Approximate values from a learned model (not first-principles results):

Ca3Ni2O8 in R-3m, (0001) surface
functional: an ML model of the study of adsorption in HSE06+D4 (starting from r²SCAN's structures)
hydrogen adsorption energy E_ads at the HSE06-D4 level: -1.95 eV

monoclinic NiAu3Si4 in No. 11, (012) face
functional: ML-RPBE
ΔE_CO* (RPBE): -0.46 eV

cubic PdAuTe in No. 198, (100) face
functional: ML-RPBE
RPBE ΔE_ads(*S): 0.34 eV

Chevrel-phase ErMo6Se8, (0001) face
functional: an ML model of the study of adsorption in HSE06+D4 (starting from r²SCAN's structures)
hydrogen adsorption energy E_ads at the HSE06-D4 level: 0.04 eV

orthorhombic ThCoC2 in No. 38, (111) face
functional: ML-RPBE
RPBE ΔE_ads(*O): -1.85 eV

tetragonal Pt3Te in No. 139, (001) face
functional: an ML model of the study of adsorption in HSE06+D4 (starting from r²SCAN's structures)
E_ads of CO (HSE06+D4): -0.35 eV

cubic Hf2MoPd in No. 225, (311) face
functional: ML-RPBE
RPBE ΔE_ads(*H): -0.81 eV

hexagonal Fe2Si2AgPt8 in No. 194, (10-10) face
functional: ML-RPBE
RPBE ΔE_ads(*H): -0.39 eV

tetragonal HfV4Zn15 in No. 123, (115) face
functional: ML-r2SCAN meta-GGA
E_ads of OOH (r2SCAN): 2.06 eV

trigonal GaZrTe3Cl in No. 164, (10-11) face
functional: ML-RPBE
RPBE ΔE_ads(*N): 1.18 eV

rhombohedral Ca2Pd3Ag in No. 166, (11-20) face
functional: ML-RPBE
RPBE ΔE_ads(*N): 0.66 eV

monoclinic CrRu2 in No. 8, (111) face
functional: ML-RPBE
RPBE ΔE_ads(*H): -0.61 eV

cubic Zn2MnSn in No. 225, (110) face
functional: ML-r2SCAN meta-GGA
ΔE_Cl* (r2SCAN): -1.21 eV

orthorhombic BaYbCdSbP in No. 36, (010) face
functional: ML-RPBE
RPBE ΔE_ads(*O): -0.68 eV

TiRu3S8 in P63/mmc, (0001) surface
functional: ML-RPBE
ΔE_CH3* (RPBE): 0.75 eV

cubic Y12MgFe6 in No. 204, (301) face
functional: ML-RPBE
RPBE ΔE_ads(*H): -0.86 eV